Neural-network predictions for real and hypothetical materials (not simulated directly)

Task: estimate the ML-r2SCAN meta-GGA result for TiVO$_{7}$P (space group Pc).
Answer: formation energy -2.69 eV per atom

Q: What does ML-r2SCAN meta-GGA give for Bi3IrO7 (space group Cmcm)?
A: The formation energy is -1.13 eV per atom.

Task: estimate the ML-r²SCAN+rVV10 result for NiAsPO$_{6}$ (space group Fmmm).
Answer: formation energy -1.69 eV per atom

Task: estimate the ML-r²SCAN+rVV10 result for RbLiCeCl6 (space group P-31c).
Answer: formation energy -2.27 eV per atom

Task: estimate the ML-HSE06 hybrid DFT result for WCrBa$_{2}$O$_{6}$ (space group P2$_{1}$/c).
Answer: formation energy -2.60 eV per atom

Q: What does ML-HSE06+D3 give for PaCu$_{2}$RbS$_{4}$ (space group Cmcm)?
A: The formation energy is -1.25 eV per atom.

Task: estimate the ML-r2SCAN meta-GGA result for Ga$_{6}$NiRu$_{5}$ (space group Immm).
Answer: formation energy -0.37 eV per atom

Task: estimate the ML-r²SCAN+rVV10 result for CeYNa$_{2}$Se$_{4}$ (space group C2/m).
Answer: formation energy -1.97 eV per atom

Task: estimate the ML-r²SCAN+rVV10 result for Te$_{2}$Cu$_{3}$ (space group R-3m).
Answer: formation energy 0.00 eV per atom

Task: estimate the ML-r2SCAN meta-GGA result for Nb$_{3}$Na$_{2}$Se$_{6}$ (space group Pbcn).
Answer: formation energy -1.17 eV per atom

Task: estimate the ML-r²SCAN+U result for Ni$_{3}$Zn$_{4}$Mg$_{24}$SrO$_{32}$ (space group I4/mmm).
Answer: formation energy -2.68 eV per atom

Task: estimate the ML-r2SCAN meta-GGA result for Rh$_{4}$CsSi$_{12}$ (space group Im-3).
Answer: formation energy -0.31 eV per atom

Q: What does ML-r²SCAN+D4 give for Sc4C2SbF2 (space group P63/mmc)?
A: The formation energy is -1.93 eV per atom.

Task: estimate the ML-r²SCAN+rVV10 result for GaZnCa$_{6}$Sr$_{4}$SiAs$_{11}$ (space group Cm).
Answer: formation energy -1.18 eV per atom

Q: What does ML-r2SCAN meta-GGA give for Sn$_{2}$AlGa$_{2}$RhSc$_{3}$ (space group Amm2)?
A: The formation energy is -0.74 eV per atom.

Task: estimate the ML-r²SCAN+rVV10 result for SnBaRb$_{2}$S$_{4}$ (space group I-42m).
Answer: formation energy -1.46 eV per atom